Learned estimates of DFT results:

Calculations on YLuI6 (C2) with ML-r²SCAN shifted to the HSE06 gap + SOC yield a birefringence at a wavelength of 589 nm of 0.038.
Calculations on SrNi2S4 (P21/m) with ML-r²SCAN shifted to the HSE06 gap yield a birefringence at a wavelength of 589 nm of 0.71.
Calculations on DyIAtF (R3m) with ML-r²SCAN+rVV10 shifted to the HSE06 gap yield a birefringence at a wavelength of 589 nm of 0.092.
With ML-r²SCAN+U shifted to the HSE06 gap, we obtain for BaNiP2O7 (P21/c, monoclinic) a birefringence at a wavelength of 589 nm of 0.0195.